Fe4 Pd1 (I4/m, #87), (001) slab
functional: ML-r²SCAN
work function φ: 4.04 eV

Mg6 Mn3 Pt1 Sr2 Zn2 (R-3m, #166), (0001) slab
functional: ML-r²SCAN
work function φ: 2.76 eV

ordered IrGa0.75Al0.25 (P4/mmm, #123), (104) slab
functional: ML-r²SCAN
work function φ: 5.07 eV

HfRhSb (Pnma), (101) surface
functional: ML-r2SCAN+rVV10
work function φ: 4.05 eV

Li1 Sb3 Ti2 (P-4m2, #115), (110) slab
functional: ML-r2SCAN+rVV10
work function φ: 4.31 eV

Be1 Pt2 Si1 (Pmn21, #31), (010) slab
functional: ML-r²SCAN
work function φ: 4.90 eV

In1 Si2 Y5 (I4/mcm, #140), (100) slab
functional: ML-r²SCAN
work function φ: 3.28 eV

Ir5 Ti1 (P3m1, #156), (10-10) slab
functional: ML-r²SCAN
work function φ: 4.95 eV